the La-Mg-Cu compound La3Mg3Cu8 (Immm) was studied in ML-r2SCAN, where its bulk modulus equals 67 GPa. RbNaLiTlF6(001) (P2_1) was studied in ML-r2SCAN, where its ionization potential equals 7.4 eV. the vanadium molybdenum oxide VMoO5 (Pnma) (for T = 300 K) was studied in ML-r2SCAN, where its isotopically pure lattice thermal conductivity equals 4 W/(m K). lanthanum barium gallium oxide glass (Ba/(La+Ba+Ga) = 0.27, Ga/(La+Ba+Ga) = 0.21) was studied in ML-r2SCAN+rVV10 (remark: a learned potential made the glass), where its density equals 5.8 g/cm³. Within ML-r2SCAN, a (010)-oriented surface of cesium calcium chloride Cs2CaCl4 (Pbam) is found to have an ionization potential of 6.4 eV. Within ML-r2SCAN+rVV10, amorphous Ta64Bi36 oxide (remark: a learned potential made the glass) is found to have a Young's modulus of 73 GPa. Within ML-r2SCAN+rVV10 with HSE06 band edges, cubic Yb(111) on tetragonal BaO2(001) (remark: this method failed a lab check) is found to have an electron barrier of 1.0 eV. Within an ML model of a dielectric-dependent hybrid+SOC, BaZrO3/BiGa0.5Lu0.5O3, (001) orientation, at the in-plane lattice constant of LaScO3 (remark: this method failed a lab check) is found to have an electron barrier from the first layer into the second of -0.6 eV. zinc germanium titanium gallium oxide glass (Ge/(Zn+Ge+Ti+Ga) = 0.36, Ti/(Zn+Ge+Ti+Ga) = 0.22, Ga/(Zn+Ge+Ti+Ga) = 0.05) was studied in ML-r2SCAN+rVV10 (remark: a learned potential made the glass), where its density equals 4.7 g/cm³. Within ML-r2SCAN, the nickel aluminum germanide Ni3AlGe (C2/m) is found to have a predicted band gap of 0.0 eV. Within ML-r2SCAN with HSE06 band edges, the As_N defect in MgB9N (R-3m) (remark: further charges may be stable) is found to have a transition level above valence band (+1/0) of 0.4 eV. Within ML-r2SCAN, a (100)-oriented surface of scandium titanium oxide ScTi17O36 (I-4m2) is found to have an adsorption energy of F by r2SCAN of 1.1 eV. The (10-14) surface of Ba2Pd2Al (R-3m) was studied in ML-r2SCAN+rVV10, where its surface energy equals 0.6 J/m². the magnesium aluminum carbide MgAl2C2 (P6_3mc) was studied in ML-r2SCAN, where its hole mass equals 0.9 m_e. Within ML-r2SCAN, the Ca-Ti-Bi compound Ca3Ti4Bi2 (C2/m) is found to have a predicted band gap of 0.0 eV. The (10-13) surface of RbSn2HO3 (P-3m1) was studied in ML-r2SCAN+rVV10, where its ionization potential equals 4.3 eV. Ge7Zr3O20 (P-1) was studied in ML-HSE06, where its predicted band gap equals 4.9 eV. Within ML-r2SCAN, the Ca-La-Al-Zn compound Ca7LaAl2Zn (P-1) is found to have a bulk modulus of 27 GPa. A (110)-oriented surface of mercury magnesium telluride Hg2MgTe3 (Cmc2_1) (from the bulk band edges) was studied in ML-HSE06, where its ionization potential equals 5.6 eV. Within ML-r2SCAN, CuNiAgRuRh4 (R3m) is found to have a bulk modulus of 221 GPa. Within ML-HSE06, RbBaBi2 (P4/nmm) is found to have a predicted band gap of 0.0 eV. amorphous Pb44Te29Bi15Ba12 oxide was studied in ML-r2SCAN+rVV10 (remark: a learned potential made the glass), where its density equals 7.1 g/cm³. Within ML-r2SCAN, the magnesium niobium tungsten oxide Mg4Nb2WO12 (R-3) is found to have an electronic permittivity of 4.6. Y6OC5 (P4/nmm) was studied in ML-r2SCAN, where its shear modulus equals 75 GPa.